Surrogate-model predictions

Q: What does ML-HSE06 give for substitutional Ba on the Zr sublattice paired with a Ti_Zr substitution in monoclinic ZrO2 in P21/c?
A: The E_B (neutral) is 1.01 eV.

Q: What does surrogate HSE06 give for Al on Si's site next to Pd on Si's site in diamond cubic Si in Fd-3m?
A: The neutral-state association energy is 1.27 eV.